Machine-learning estimates, not calculations

3C-SiC, pair made of silicon-site germanium and silicon-site germanium
functional: estimated HSE06 hybrid DFT
pair binding energy (isolated defects minus complex) for Ge_Si^× + Ge_Si^× → (Ge_Si–Ge_Si)^×: -0.06 eV

monoclinic HfO2 [P21/c], La on Hf's site next to Mn on Hf's site
functional: surrogate HSE06 hybrid DFT
pair binding energy (isolated defects minus complex) for La_Hf^× + Mn_Hf^•• → (La_Hf–Mn_Hf)^••: 0.56 eV

Si-I, pair made of a substitutional tantalum impurity and an interstitial chromium atom
functional: surrogate HSE06 hybrid DFT
pair binding energy (isolated defects minus complex) for neutral defects: 0.67 eV

HfZrO4 [Pc], Na on Hf's site next to Si on O's site, an ordered alloy
functional: ML-HSE06 hybrid DFT
pair binding energy (isolated defects minus complex) for Na_Hf′′′ + Si_O^•••• → (Na_Hf–Si_O)^•: 3.53 eV